# Output of a DFT surrogate for real and hypothetical materials (not simulated directly)

Q: What does ML-r2SCAN+rVV10 shifted to the HSE06 gap give for C₂₀H₂₀Cl₄AuN₁₄ [P1̄]?
A: The long-wavelength Δn is 0.40.

Task: estimate the ML-r2SCAN+rVV10 shifted to the HSE06 gap result for LaHfTiAlTeO₁₀ [Cm].
Answer: long-wavelength Δn 0.068

Task: estimate the ML-r2SCAN+rVV10 shifted to the HSE06 gap result for Cd₃(BO₃)₂ [P6].
Answer: long-wavelength Δn 0.046

Q: What does ML-r2SCAN+rVV10 shifted to the HSE06 gap give for ZnGeSbAs [Cc]?
A: The long-wavelength Δn is 0.196.

Q: What does ML-r2SCAN shifted to the HSE06 gap give for Ag₂TaNbO₆ [R3]?
A: The long-wavelength Δn is 0.042.

Q: What does ML-r2SCAN+rVV10 shifted to the HSE06 gap give for C9H16N2O6 [Cc]?
A: The long-wavelength Δn is 0.080.

Q: What does ML-r2SCAN shifted to the HSE06 gap give for MgZn₂S₄ [I4₁/amd]?
A: The long-wavelength Δn is 0.076.

Task: estimate the ML-r2SCAN+rVV10 shifted to the HSE06 gap result for CaTa2Te4Au6Se5 [Cmm2].
Answer: long-wavelength Δn 0.054